# A fitted model's guesses (not first-principles results)

[ML-r2SCAN meta-GGA] V2Si3As in P2_1/m: compression modulus = 159 GPa